C14H30N2O14 (P-1, triclinic) by ML-r²SCAN+rVV10 -> shear modulus 9 GPa
HfS2Cl2 (Fmm2) by ML-r²SCAN+rVV10 -> shear modulus 13 GPa
Ac7As7WSeS8 (Pmm2, orthorhombic) by ML-r²SCAN+rVV10 -> shear modulus 35 GPa
B3O5 (Pbam) by ML-r²SCAN -> shear modulus 38 GPa
HoPu2InNi2O12 (P-31c) by ML-r²SCAN+U -> shear modulus 57 GPa
NaGaSn3Se2S6 (P-3m1, trigonal) by ML-r²SCAN+rVV10 -> shear modulus 21 GPa
AsSeTe (C2, monoclinic) by ML-r²SCAN+D4 -> shear modulus 9 GPa
ZrCd16Sn15As32 (P-4) by ML-r²SCAN -> shear modulus 25 GPa